Estimates for ideal, clean interfaces

{"compound": "Fm-3m CoSi2(110) on Cmcm YBO3(100)", "method": "ML-r2SCAN+rVV10", "remark": "this method failed a lab check: work of separation", "work of interfacial separation [J/m2]": 1.4}